Output of a DFT surrogate (not calculations)

Calculations on Ag3W5 [No. 87] with ML-r2SCAN meta-GGA yield a phonon free energy Fph(600 K) of -179 meV/atom. Calculations on GaLa3O6 [No. 36] with ML-r2SCAN meta-GGA yield a phonon free energy Fph(600 K) of -83 meV/atom. With ML-r2SCAN meta-GGA, we obtain for CuTl3F6 [No. 166] a phonon free energy Fph(600 K) of -185 meV/atom. With ML-r2SCAN meta-GGA, we obtain for cesium hydrogen selenate [No. 14] a phonon free energy Fph(600 K) of -55 meV/atom.